Estimates, from a fitted model

For each compound: ML-estimated Debye temperature Θ_D [K]; ML-estimated bulk modulus K [gigapascals]; ML-estimated room-temperature thermal conductivity [W/(m K)]
TlBaPSe4 is 151 22.5 0.58
TiMn2Si2 is 606 159 6.5
FeTe0.44Se0.56 is 194 34.1 3.3
tetragonal HoMn2Ge2 (No. 139) is 330 96 4.9
Ba2Y0.8Nd0.2Cu3O6.85 is 394 111 5.0
Co3RhSi is 393 220 13
Ru5P2 is 356 263 5.9
Ti0.2Al0.8B4.2 is 979 189 47
Ti4NiAu is 345 155 11
ErMn2B2 is 473 125 20
ErOs2 is 270 233 11
Ge23Se4 (Pm-3n) is 290 54 4.8
cubic BaPdGe (No. 198) is 207 63 4.9
YPd is 244 92 48
AgSbIn is 168 58 12
Ho0.95Hf0.05Au3 is 185 117 30
I2O9PtRh2 is 314 110 4.3
Li4H6Ru is 549 35.5 2.9
Ca2CuTe0.2W0.8O6 is 437 139 2.2
hexagonal MoPt3 (No. 194) is 310 273 26
Eu3InSb3 is 184 39.7 1.1
Ir0.58Rh0.36Se1.9S0.1 is 241 113 3.0
CeRu4Ga12 is 321 116 4.0
MnNiBi2 is 166 56 11
Ce3TiSi5 is 350 88 4.1
SmGeAu is 261 96 2.1
cubic Ni0.052Co0.988B1.93 (No. 225) is 795 258 32
TiCu0.3Ru0.7 is 399 181 24
Ce2Pt0.9Pd0.1Sn8 is 207 69 10
Tl2Se3 is 125 22.2 0.54
CaBi2Pt (Pnma) is 171 70 13
NdGaPt2 is 220 125 18